Surrogate-model predictions for real and hypothetical materials.

Within ML-r2SCAN+rVV10, a (111) slab of RbLiSnSe2 [C2/m, monoclinic] is found to have a valence band maximum below the vacuum level of 3.85 eV.
A (010) slab of K2HgSe2 [Pbca, orthorhombic] was studied in ML-r2SCAN+rVV10, where its valence band maximum below the vacuum level equals 4.17 eV.
The (130) surface of AgCd2AlS4 [I-4] was studied in ML-r2SCAN, where its valence band maximum below the vacuum level equals 5.96 eV.
A (130) slab of YNb3N6 [Pmc2_1, orthorhombic] was studied in ML-r2SCAN, where its valence band maximum below the vacuum level equals 5.15 eV.
Within ML-r2SCAN, the (001) surface of BGa2P3 [Imm2] is found to have a valence band maximum below the vacuum level of 5.38 eV.
Within ML-r2SCAN+rVV10, a (101) slab of BaAg2Te2 [Pnma, orthorhombic] is found to have a valence band maximum below the vacuum level of 4.34 eV.
Within ML-r2SCAN, a (10-1) slab of Pb4TiO6 [Cc, monoclinic] is found to have a valence band maximum below the vacuum level of 5.16 eV.
A (010) slab of CuCrO4 (cupric chromate) [P-1, triclinic] was studied in ML-r2SCAN+U+rVV10, where its valence band maximum below the vacuum level equals 7.98 eV.
Within ML-r2SCAN, the (001) surface of InSbO3 [Pnma] is found to have a valence band maximum below the vacuum level of 5.68 eV.
A (101) slab of Li5CrO5 [P4_2/mnm, tetragonal] was studied in ML-r2SCAN+rVV10, where its valence band maximum below the vacuum level equals 3.49 eV.
A (113) slab of NaClO2 [Cmcm, orthorhombic] was studied in ML-r2SCAN, where its valence band maximum below the vacuum level equals 5.54 eV.
Within ML-r2SCAN+rVV10, a (10-10) slab of CaMgMo2N4 [P6_3/mmc, hexagonal] is found to have a valence band maximum below the vacuum level of 3.02 eV.
Within ML-r2SCAN+rVV10, the (010) surface of CrGaS3 [Cmc21] is found to have a valence band maximum below the vacuum level of 6.43 eV.
A (210) slab of orthorhombic antiperovskite Ca3AsN was studied in ML-r2SCAN, where its valence band maximum below the vacuum level equals 2.53 eV.
Within ML-r2SCAN, a (010) slab of LaSc3Te6 [P2_1/m, monoclinic] is found to have a valence band maximum below the vacuum level of 5.21 eV.
A (101) slab of CsAl5Sb4Te2 [I-4m2, tetragonal] was studied in ML-r2SCAN+rVV10, where its valence band maximum below the vacuum level equals 4.57 eV.
A (010) slab of CsHoCdTe3 [Cmcm, orthorhombic] was studied in ML-r2SCAN+rVV10 (remark: 4f levels left out), where its valence band maximum below the vacuum level equals 2.85 eV.
Within ML-r2SCAN+rVV10, the (10-17) surface of Mn3PtS8 [R-3m] is found to have a valence band maximum below the vacuum level of 6.00 eV.
Within ML-r2SCAN+rVV10, a (01-12) slab of Sr3O(OH)4 [P-3m1, trigonal] is found to have a valence band maximum below the vacuum level of 4.49 eV.
A (102) slab of ZnIn2ThN4 [I-42m, tetragonal] was studied in ML-r2SCAN, where its valence band maximum below the vacuum level equals 4.27 eV.
A (10-11) slab of BaZn2P2 [P-3m1, trigonal] was studied in ML-r2SCAN+rVV10, where its valence band maximum below the vacuum level equals 3.51 eV.
A (001) slab of K2UO4 (potassium monouranate) [I4/mmm, tetragonal] was studied in ML-r2SCAN, where its valence band maximum below the vacuum level equals 4.10 eV.
Within ML-r2SCAN+rVV10, the (100) surface of Sr2ErNbO6 [P21/c] (remark: 4f levels left out) is found to have a valence band maximum below the vacuum level of 5.75 eV.
Within ML-r2SCAN+rVV10, a (100) slab of PbBeF4 (lead tetrafluoroberyllate) [I4_1/amd, tetragonal] is found to have a valence band maximum below the vacuum level of 8.24 eV.